Estimated by a model fitted to DFT

ML-r²SCAN+rVV10 run on Fe(110) in contact with Al2O3(11−20) (corundum type) (remark: this method failed a lab check: a work of adhesion's change between two substrates) finished: interfacial cleavage energy = 1.99 J/m²
ML-r²SCAN+rVV10 run on As2Te3(100) (C2/m) with a LaCuOSe(101) (P4/nmm) overlayer finished: work of separation (WoS) = 0.64 J/m²
ML-r²SCAN+rVV10 run on LaAsTe(101) (Pnma) with a BaWO4(001) (I41/a) overlayer finished: work of separation (WoS) = 0.55 J/m²
ML-r²SCAN+rVV10 run on BaSnO3(100) (Pm-3m) with a Ni3S2(01-12) (R32) overlayer (remark: this method failed a lab check: work of separation) finished: work of separation (WoS) = 2.06 J/m²